Provenance: each value below was estimated by a machine-learned model emulating the named method, and none was calculated or measured. Some random noise has been added.

Based on ML-predicted HSE06, the pair binding energy (neutral charge states, negative if unbound) for the Ag interstitial paired with the S_O substitutional defect at nearest-neighbour distance in monoclinic HfO2 is estimated at about 0.5 eV.
If ML-predicted HSE06 is used for Zn occupying one Ti site immediately neighbouring one S atom in an interstitial position in TiO2 (P42/mnm), the resulting pair dissociation energy (energy needed to split the neutral pair into isolated neutral defects) is 3.56 eV.
ML-predicted HSE06 | La at a site normally held by W in the first coordination shell of an interstitial N atom in bulk 2H-WS2 | binding energy (neutral pair relative to its separate neutral parts, positive if bound) | about 0.7 eV
With exchange and correlation described by ML-predicted HSE06, the defect-pair binding energy (all species neutral, positive for attraction) for a defect pair in monolayer MoS2 with a vacancy on the S sublattice next to a single Bi atom replacing Mo is about 2.7 eV.
The ML-predicted HSE06 result for the neutral-state binding energy of the N_Te substitutional defect immediately neighbouring an extra Sc atom between lattice sites in zinc-blende CdTe is about 3.0 eV.
The short answer is that the ML-predicted HSE06 pair binding energy (energy of the isolated neutral defects minus that of the neutral pair) for β-Si3N4 with one vanadium atom in place of a host Si atom sitting right next to the V_N defect is about 1.7 eV.
